Machine-learning estimates, not calculations

formula, theory, W_sep [J/m2]
film of bcc Nb (110) on cubic ScB₁₂ (111), estimated r²SCAN+rVV10, 6.98